Estimated by a model fitted to DFT

Crystal; Method; Remark; Work of separation [J/m²]
R-3m TlBiTe2(0001) on Cmcm La3TaO7(110); surrogate r2SCAN+rVV10; -; 0.84
Li₂Se(111)/InTaO₄(010) stack; surrogate r2SCAN+rVV10; -; 0.77
hexagonal La(0001)/PbTe(100) stack; surrogate r2SCAN+rVV10; this method failed a lab check: work of separation; 1.62
ThO₂(110)/CoAl₂O₄(110) stack; surrogate r2SCAN+rVV10; -; 1.76
TiN(100)/MnF₂(110) stack; surrogate r2SCAN+rVV10; this method failed a lab check: work of separation; 1.1
Cmc21 Bi2SiO5(110) on Cmc21 Bi2GeO5(110); surrogate r2SCAN+rVV10; -; 1.77
SrHg(110)/Pt₃Si(11-1) stack; surrogate r2SCAN+rVV10; -; 2.55
P63/mmc Mo2GaC(10-10) on Fm-3m Li2Te(110); surrogate r2SCAN+rVV10; this method failed a lab check: work of separation; 0.82